RhGe (space group P6_3/mmc) by ML-PBEsol with spin–orbit coupling => resistivity ρ at 300 K 17.1 μΩ·cm
Mg2Fe3Sb (space group R-3m), single Sb ↔ Mg site swap, charge: 0 by ML-DFT (r2SCAN) => formation energy of a close antisite pair 1.56 eV
GaN channel with an a-Hf0.8Si0.2O1.2 dielectric by ML-r2SCAN with hybrid band edges (remark: a learned potential made the glass; this method failed a lab check) => CBO (Hf0.8Si0.2O1.2 minus GaN) 1.89 eV
Ga2In2SnSb2Te (space group P222) by ML-DFT (r2SCAN) => ΔH_f -0.20 eV/atom